Estimates only: a machine-learned model predicted what each named method would give, and no value below is a calculation or measurement. Some random noise has been added.

For the dopant segregation energy (positive if the dopant prefers the semiconductor interior to every interface site) for the Fe_i defect in the interfacial region of PdCu/Ge(001) (remark: an idealized interface), the ML-estimated r2SCAN value is -2.60 eV.
The segregation energy (best interface site versus semiconductor bulk, negative values favour pile-up) obtained with ML-estimated r2SCAN for the Cl interstitial at an interface site in the Gd/SiGe(001) stack (remark: an idealized interface) is about -7.1 eV.
Turning to the Ge-on-Ti substitution next to C occupying one O site in TiO2 (P42/mnm) (remark: all defects neutral), the ML-estimated HSE06 defect-pair binding energy amounts to -0.3 eV.
This section concerns the nearest-neighbour pair of O at a site normally held by C and O occupying one C site in SiC (P63mc) (remark: all defects neutral), whose pairwise binding energy in ML-estimated HSE06 is 0.8 eV.
For the work of separation after relaxation for a film of Ir(111) on Fe2P-type Pd2Si(0001) with B at an areal density of 4.6 nm^-2 at the interface (remark: not checked against measurements), the ML-estimated r2SCAN value is 3.00 J/m².
For the Hf interstitial bound to the vacancy-centred MgV cluster in silicon, the interstitial detachment energy (cost of moving the added interstitial far from the cluster, all species neutral) at the ML-estimated HSE06 level of theory is about 3.2 eV.
If you need the pair binding strength (energy by which the neutral pair lies below its separate neutral constituents) for the first-neighbour pair formed by As substituting for Si and substitutional Be on the Ge site in SiGe (F-43m), ML-estimated HSE06 gives 1.8 eV.
We report the ML-estimated r2SCAN+rVV10 relaxed interfacial work of separation for a layer of Sn(100) on a substrate of GaN(10-10) (wurtzite structure) with F at 12.2 atoms per nm² sandwiched between them (remark: this method failed its lab check) as 1.63 J/m².
Method: ML-estimated r2SCAN; property: interface segregation energy (referenced to the dopant inside the semiconductor, negative if the best interface site attracts it); structure: substitutional Te at the interface of Ge(001) with an overlayer of Ti2AlC (remark: an idealized interface); value: -2.21 eV.
In ML-estimated r2SCAN, the segregation energy (energy change on moving the dopant from inside the semiconductor to its most stable interface site) associated with S on the Si sublattice at the interface of alpha-FeSi2 on Si(001) (remark: an idealized interface) is about -1.2 eV.
